Estimates from a network trained on simulations for real and hypothetical materials (not calculations).

[ML-r2SCAN meta-GGA] intermetallic Mn3AlCr8Tc2 (Pmma): Young's modulus E = 205 GPa
[ML-r2SCAN+U] gadolinium actinium chromium oxide (GdAcCr2O8) (Imm2): energy offset ΔE to the next same-spin valence band = 0.20 eV
[ML-r2SCAN+rVV10] potassium copper neptunium sulfide (K3CuNp2S6) (C2/m): gap to the next-higher conduction band in the same spin channel = 0.0 eV
[ML-r2SCAN meta-GGA] Ti4Si5In (P4/mmm): highest plasma frequency ωp in any direction = 3.5 eV
[ML-r2SCAN+rVV10] NH4N2TeO2F5 (P21/m): average volume per atom = 11 Å3/atom
[ML-r2SCAN meta-GGA] barium platinum oxide (BaPtO3) (Cmcm): refractive index = 2.5
[ML-r2SCAN+U] strontium tantalum vanadium oxide (Sr2TaVO6) (Pm): energy offset ΔE to the next same-spin valence band = 0.03 eV
[ML-HSE06 hybrid DFT] indium vanadium oxide (InVO3) (R-3): total magnetic moment per atom = 0.00 μB/atom